Machine-learning estimates, not calculations

At the estimated r2SCAN+rVV10 level, a film of cubic Fe4N (100) on monoclinic Ni3Sn4 (001) shows a separation work of 3.41 J m⁻².